Properties predicted by machine learning for possibly hypothetical materials.

At the ML-r2SCAN+rVV10 level, Ba3Ca4Mg2Bi2As4 in #2 shows a hole effective mass mh* of 0.60 m0.